Estimated by a model fitted to DFT

{"formula": "I41md NbAs(001) on I4/mcm Ta2Ni(110)", "xc": "ML-estimated r2SCAN+rVV10", "work of separation [J/m²]": 5.01}
{"formula": "FeB(001)/As2Te3(100)", "xc": "ML-estimated r2SCAN+rVV10", "remark": "this method failed a lab check: work of separation", "work of separation [J/m²]": 1.01}
{"formula": "LaGa2(0001)/Li(110)", "xc": "ML-estimated r2SCAN+rVV10", "work of separation [J/m²]": 1.93}
{"formula": "FePt(100)/Rb2Se(110)", "xc": "ML-estimated r2SCAN+rVV10", "remark": "this method failed a lab check: work of separation", "work of separation [J/m²]": 0.99}
{"formula": "Pt(001) in contact with B-ended ReB2(0001)", "xc": "ML-estimated r2SCAN+rVV10", "remark": "this method has passed no lab check, and failed one on pairs that react", "work of separation [J/m²]": 3.56}
{"formula": "Nb3Au(100)/TlCl(100)", "xc": "ML-estimated r2SCAN+rVV10", "remark": "this method failed a lab check: work of separation", "work of separation [J/m²]": 1.14}
{"formula": "Mo3Si(100)/InSe(0001) [P-6m2]", "xc": "ML-estimated r2SCAN+rVV10", "remark": "this method failed a lab check: work of separation", "work of separation [J/m²]": 1.78}
{"formula": "LaFeO3(110)/SrCu2O2(100)", "xc": "ML-estimated r2SCAN+rVV10", "work of separation [J/m²]": 1.42}